crystal	method	remark	conduction band offset (CBO, barrier for electrons) [eV]
film of a-La0.5Si0.5O1.07N0.46 on 1L MoS2	ML-r2SCAN with hybrid band edges	a learned potential made the glass; this method failed a lab check	2.9
amorphous Al0.9Ba0.1O1.45 on AlGaAs2	ML-r2SCAN with hybrid band edges	a learned potential made the glass; this method failed a lab check	1.4
film of a-Ta0.8Ti0.2O2.4 on GaN	ML-r2SCAN with hybrid band edges	a learned potential made the glass; this method failed a lab check	1.1
film of a-Al0.6Ge0.4O1.7 on Si	ML-r2SCAN with hybrid band edges	a learned potential made the glass; this method failed a lab check	0.9
amorphous Ca0.7Ti0.3O1.3 on 4H-SiC	ML-r2SCAN with hybrid band edges	a learned potential made the glass; this method failed a lab check	-0.1
film of a-Nd0.6La0.4O1.5 on GaSb	ML-r2SCAN with hybrid band edges	a learned potential made the glass; this method failed a lab check; 4f levels left out	2.1
film of a-ErBO3 on 4H-SiC	ML-r2SCAN with hybrid band edges	a learned potential made the glass; this method failed a lab check; 4f levels left out	1.4
amorphous Ta0.6Mg0.4O1.9 on In2AsP	ML-r2SCAN with hybrid band edges	a learned potential made the glass; this method failed a lab check	2.7
film of a-In2O3 on 3C-SiC	ML-r2SCAN with hybrid band edges	a learned potential made the glass; this method failed a lab check	-1.4
film of a-Ti0.9B0.1O1.95 on Ga2AsSb	ML-r2SCAN with hybrid band edges	a learned potential made the glass; this method failed a lab check	1.0
amorphous LaYO3 on Si3Ge	ML-r2SCAN with hybrid band edges	a learned potential made the glass; this method failed a lab check	2.0
amorphous Ga0.6Ti0.4O1.7 on monolayer MoS2	ML-r2SCAN with hybrid band edges	a learned potential made the glass; this method failed a lab check	1.0
film of a-Er2Be2Se5 on 1L MoS2	ML-r2SCAN with hybrid band edges	a learned potential made the glass; this method failed a lab check; 4f levels left out	2.1
film of a-Dy0.5Si0.5O1.5N0.17 on GaN	ML-r2SCAN with hybrid band edges	a learned potential made the glass; this method failed a lab check; 4f levels left out	2.6
film of a-Y0.8Zr0.2O1.6 on 4H-SiC	ML-r2SCAN with hybrid band edges	a learned potential made the glass; this method failed a lab check	0.1
amorphous Ta0.7Zr0.3O2.2 on GaN	ML-r2SCAN with hybrid band edges	a learned potential made the glass; this method failed a lab check	1.3
amorphous Al0.8Ti0.2O1.6 on monolayer MoSe2	ML-r2SCAN with hybrid band edges	a learned potential made the glass; this method failed a lab check	1.2
amorphous Mg0.5Si0.5O1.09N0.27 on GaAs	ML-r2SCAN with hybrid band edges	a learned potential made the glass; this method failed a lab check	2.5
film of a-Zr0.9Sr0.1O1.9 on Si	ML-r2SCAN with hybrid band edges	a learned potential made the glass; this method failed a lab check	1.2
film of a-Ta0.9Sc0.1O2.4 on 4H-SiC	ML-r2SCAN with hybrid band edges	a learned potential made the glass; this method failed a lab check	0.4
film of a-MgO on InSb	ML-r2SCAN with hybrid band edges	a learned potential made the glass; this method failed a lab check	2.8
amorphous Be2La2O5 on Si	ML-r2SCAN with hybrid band edges	a learned potential made the glass; this method failed a lab check	2.1
film of a-Ba0.7Ta0.3O1.45 on 1L MoS2	ML-r2SCAN with hybrid band edges	a learned potential made the glass; this method failed a lab check	3.5
film of a-Al0.8Pr0.2O1.5 on GaN	ML-r2SCAN with hybrid band edges	a learned potential made the glass; this method failed a lab check; 4f levels left out	2.3